Estimates, from a fitted model

# ML-estimated shear modulus [GPa]; ML-estimated highest Γ-point phonon frequency [cm⁻¹]; ML-estimated compression modulus [GPa]; ML-estimated Debye θ [K]
Ga1.15In0.85Se3 = 18 284 37.8 212
Sc₀.₉₅Zr₀.₀₅ = 30 235 57 340
Ag₀.₈₄Sb₀.₁₆ (space group P6₃/mmc, No. 194) = 21 149 83 187
CaGd₂Fe₂As₄ = 37 277 65 253
K₀.₈Cs₀.₂AsF₆ (space group R3̄, No. 148) = 6.0 722 8.3 168
Ni₄AlC₃ = 66 790 184 441
NaBi₃Cl₁₀ = 9 283 23.3 158
vanadium(V) bromide (VBr₅) = 5.5 382 9.5 122
Ti₂AlC₀.₇₅N₀.₂₅ = 120 664 149 700
Cd₂Si = 33 208 63 273
Na₂ZnH₁₂Se₂O₁₄ (space group P2₁/c, No. 14) = 14 2747 27.5 348
Mn3Ga2(SiO4)3 = 80 1000 172 633
K₀.₀₆Li₀.₉₄Cl (space group Fm3̄m, No. 225) = 19 233 32.3 389
Si₄V (space group R3̄m, No. 166) = 120 451 145 713
Sr₁₅B₁₉ = 31 837 52 345
TaCoAu₂O₇ = 53 790 110 309
Zn₀.₇₄Fe₀.₁₈Mg₀.₀₈Ga₀.₀₅Al₁.₉₅O₄ = 100 806 211 745
SrAl₂Dy₂Te₇ = 18 301 31.7 184
Fe2Pt3O9 = 74 702 196 400
Ca₀.₄Cd₀.₆CO₃ = 35 1412 91 426
Ni₀.₂₁Co₀.₇₉Cr₂S₄ (space group Fd3̄m, No. 227) = 42 383 83 381
La₂AlPt₉ = 71 261 179 266
RuTaO₄ = 100 810 254 477
NbC₀.₉₅₇₃O₀.₀₀₉₇ = 200 560 298 786